compound, symmetry, theory, result
rhombohedral Na1 O12 Pu3 Rb2, R-3m, ML-r2SCAN, optical dielectric constant calculated with r2SCAN 4.32
triclinic B7 F36 P7 Pd6, P1, ML-r2SCAN, optical dielectric constant calculated with r2SCAN 2.94
orthorhombic LiBr·H2O, Cmcm, ML-r2SCAN, optical dielectric constant calculated with r2SCAN 2.83
triclinic Ca8 Co1 Fe3 Nb4 O24, P-1, ML-HSE06, optical permittivity ε_opt 4.79